Estimated by a model fitted to DFT

anatase titania, F substitutional on O paired with the N interstitial
functional: estimated HSE
association energy for Fermi energy at mid-gap (positive means attraction): -0.12 eV

Si2N2O (disilicon dinitride oxide) in No. 36, Li substitutional on Si paired with a W substitutional on Si
functional: ML-estimated HSE
association energy for (Li_Si-W_Si)′ formed from Li_Si′′ + W_Si^• (positive means attraction): 3.09 eV

wurtzite ZnO in P63mc, interstitial K next to interstitial Li
functional: ML-HSE
association energy for Fermi energy at the conduction band edge (positive means attraction): -0.33 eV

monoclinic hafnium dioxide in No. 14, Mg substitutional on Hf paired with a P substitutional on Hf
functional: ML-estimated HSE
association energy for (Mg_Hf-P_Hf)′ formed from Mg_Hf′′ + P_Hf^• (positive means attraction): 0.96 eV

ZnTe (zinc telluride), interstitial Sb diffusion, singly positive
functional: estimated r²SCAN
migration barrier: 0.63 eV

beta-gallia in No. 12, Ca substitutional on Ga paired with the Cr interstitial
functional: ML-predicted HSE
association energy for (Ca_Ga-Cr_i)′ formed from Ca_Ga′ + Cr_i^× (positive means attraction): 0.32 eV

alpha-quartz SiO2 in P3221, vacancy of Si next to interstitial Cu
functional: ML-estimated HSE
remark: shallow levels aren't counted
transition level ε(1-/2-) measured from the VBM: 5.02 eV

β-silicon nitride, C substitutional on Si paired with a Zr substitutional on Si
functional: ML-HSE
association energy for (C_Si-Zr_Si)′ formed from C_Si′ + Zr_Si^× (positive means attraction): 1.49 eV

4H-silicon carbide, Bi substitutional on Si paired with an In substitutional on C
functional: ML-HSE
association energy for Fermi energy at mid-gap (positive means attraction): 0.83 eV

Ge (germanium), Fe interstitial paired with the O interstitial
functional: ML-estimated HSE
association energy for Fermi energy at the conduction band edge (positive means attraction): 0.4 eV

zinc-blende AlAs in F-43m, Br on As's site next to interstitial Ni
functional: ML-estimated HSE
remark: shallow levels aren't counted
transition level ε(2+/0) measured from the VBM: 1.37 eV

CaF2 in Fm-3m, Cl migration by the vacancy mechanism, fluorite-type, on F's site, paired with a vacancy of F, charge +1
functional: ML-estimated r²SCAN
migration barrier: 1.7 eV